Estimated by a model fitted to DFT

Im-3m Nb(100) on Fm-3m ThO2(111) by estimated r2SCAN+rVV10 (remark: this method failed a lab check: work of separation) => W_sep 1.9 J/m²
NbIr3 (110) on top of ilmenite-type CaSnO3 (01-12) by estimated r2SCAN+rVV10 (remark: this method failed a lab check: work of separation) => W_sep 2.5 J/m²
BeS (100) on top of ScBO3 (10-14) by estimated r2SCAN+rVV10 => W_sep 1.1 J/m²
Sr (001) deposited on monazite-type LaPO4 (010) by estimated r2SCAN+rVV10 (remark: this method failed a lab check: a work of adhesion's change between two substrates) => W_sep 0.6 J/m²
V (110) deposited on In2O3 (11−20) (corundum type) by estimated r2SCAN+rVV10 (remark: this method failed a lab check: a work of adhesion's change between two substrates) => W_sep 4.3 J/m²
CuSe2 (101) on top of hexagonal NbN (10-10) by estimated r2SCAN+rVV10 => W_sep 0.4 J/m²
Hf (0001) deposited on thortveitite-type Sc2Si2O7 (110) by estimated r2SCAN+rVV10 (remark: this method failed a lab check: a work of adhesion's change between two substrates) => W_sep 1.6 J/m²
Ti2GaN (0001) on top of In (110) by estimated r2SCAN+rVV10 => W_sep 3 J/m²
Sb (0001) deposited on HfO2 (110) (polar orthorhombic hafnia type) by estimated r2SCAN+rVV10 (remark: this method failed a lab check: a work of adhesion's change between two substrates) => W_sep 0.6 J/m²
MnPd (110) on top of Ru (0001) by estimated r2SCAN+rVV10 => W_sep 4 J/m²
CrB (010) on top of K (100) by estimated r2SCAN+rVV10 => W_sep 1.2 J/m²
Pm-3m VTc(111) on Im-3m K(111) by estimated r2SCAN+rVV10 => W_sep 1.3 J/m²